Estimates, from a fitted model

Columns: ML-estimated band-gap energy [eV]; ML-estimated bulk modulus B [gigapascals]
Rb$_{3}$Eu$_{1.06}$In$_{0.94}$Br$_{9}$, 2.38 15
P$_{2}$Te$_{2.85}$S$_{0.15}$, 1.14 23
SbP, 0.82 42
BiNbS$_{4}$, 1.10 40
F$_{9}$HfN$_{3}$Sr$_{7}$, 3.55 73
BeIn$_{30}$Te$_{46}$, 1.06 25
Aem2 BO$_{8}$S$_{2}$V, 2.81 26
Ag$_{2}$InSe$_{4}$Tl, 0.93 43
Lu$_{1.52}$O$_{3}$Tm$_{0.48}$, 5.52 150
I4/m In$_{2}$O$_{6}$Rb$_{2}$, 2.93 59
As$_{3}$GeRb$_{5}$, 0.95 18
Zr$_{0.92}$Hf$_{0.08}$O$_{2}$, 5.26 180
Sr1.8Zn0.2SiTe2Se2, 1.85 36
Ga$_{4}$S$_{0.7}$Se$_{3.3}$Ru, 1.75 63
Bi2Dy0.1Gd0.9O4Cl, 2.36 74
CdBiBr$_{0.8}$Cl$_{0.2}$O$_{2}$, 2.84 48
B$_{5}$BaLaO$_{10}$, 6.33 80
KLiO, 4.05 41
BaK$_{2}$S$_{4}$Si, 4.23 27
Br$_{2}$O$_{6}$Pd, 1.83 20
P4$_{2}$/mnm Ag$_{3}$AuO$_{3}$, 1.30 76
Fe$_{2}$NiO$_{6}$Ta, 2.05 190
Cs$_{2}$CuF$_{4}$O$_{2}$Se$_{2}$, 2.83 19
Cu$_{0.598}$Ag$_{0.052}$Ga$_{0.615}$Ge$_{0.375}$S$_{2}$, 2.36 63
Cs2AgBiBr1.29I4.71, 1.99 19
Y$_{0.7}$Ga$_{0.3}$P, 1.09 79
Ba$_{4}$OPSb, 1.01 39
Mg0.23Hg0.77S, 1.41 56
B$_{6}$ClPTe$_{5}$, 1.77 34
Os$_{0.9}$Zr$_{0.1}$S$_{2}$, 1.64 160
Bi0.8La1.2W2O9, 3.42 90
AlCoO$_{6}$Sb$_{2}$, 2.70 72